* RbNb3Cr2O14 (R-3m): ML-DD-r²SCANH with spin-orbit coupling estimated band gap 3.81 eV
* Au(NO2)(NO3)4 (P2_1/c): ML-hybrid DFT (HSE06) estimated band gap 3.69 eV